Estimates, from a fitted model

Columns: ML-estimated band gap [electronvolts]; ML-estimated atomic volume Ω [Å³]; ML-estimated high-frequency dielectric constant; ML-estimated modulus of compression [GPa]; ML-estimated heat of formation [eV/atom]
Na$_3$CoB$_5$O$_{10}$ is 3.35 10.8 2.47 66 -2.4
CuGaO0.04S0.96Se is 2.06 20 7.1 80 -0.66
BaSeF is 2.10 25 3.83 43.0 -2.9
RbSbBr$_2$O$_8$ is 4.24 17.1 3.14 20.8 -0.56
NaFe(TeS4)2 is 1.42 24 7.0 22.3 -0.31
Cu$_{0.675}$In$_{0.2108}$Ga$_{0.4092}$Ge$_{0.365}$S$_2$ is 2.12 20 6.4 59 -0.63
Cs2CuBr2Cl2 is 1.91 34 3.24 14.9 -1.6
Mo$_2$Cu$_3$Ca$_3$O$_{12}$ is 2.16 13.0 4.12 92 -2.2
Al$_{0.3}$La$_{0.7}$TeCl is 2.14 29 5.7 41.6 -1.9
LiSi$_2$As$_3$ (No. 36) is 1.69 21 9.2 57 -0.29
SbGeBr is 1.45 31 8.7 23.3 -0.32
Rb5NbO5 is 3.52 22 2.88 35.5 -2.1
PtIrAgSe$_4$ is 0.58 21 13.6 75 -0.31
Hg$_{0.4}$Zn$_{0.6}$Se is 1.00 25 7.9 58 -0.58
ICl$_5$ (iodine pentachloride) is 2.71 30 4.07 8.6 -0.32
Mg0.44Cd0.56O is 3.39 11.4 4.14 148 -2.1
ordered TiS$_{1.5}$Te$_{0.5}$ is 0.25 21 14.5 39.0 -1.3
BN$_{0.99}$S$_{0.01}$ is 5.95 7.0 4.18 286 -1.3
Si$_{0.7}$Ge$_{0.3}$O$_2$ is 7.32 12.8 2.49 42.9 -2.8
RbSbSe$_2$O$_7$ is 4.29 16.1 3.22 29.9 -1.4
Mg$_{0.48}$Ca$_{0.52}$O is 6.97 11.6 3.26 129 -3.2
Cd0.997Ca0.003O is 2.42 12.9 5.4 149 -1.3
Ca$_9$Mg$_{0.45}$Mn$_{3.55}$Bi$_9$ is 0.40 30 13.2 39.4 -0.75
Pb$_{0.999}$Ca$_{0.001}$ClI is 3.11 31 6.5 24.8 -0.9
Li$_{0.69}$La$_2$Cu$_{0.31}$O$_4$ is 2.32 13.5 4.66 117 -3.2
AgZn4As3 is 0.89 19.5 14.7 66 -0.24
SrCoS$_{0.75}$Se$_{0.25}$O (No. 63) is 1.32 17.9 5.2 67 -1.8
CuLaSeCl is 2.32 23 6.5 58 -1.7
Rb0.85Cs0.15ScSe2O6 is 5.07 16.7 3.10 32.0 -2.0
HoNi0.782Na0.138Sb (F-43m) is 0.47 22 12.1 85 -0.9
Li$_2$SGeO$_6$ is 6.37 10.7 2.67 63 -2.0
InCs$_4$SbCl$_{12}$ is 3.58 32 2.74 10.8 -1.7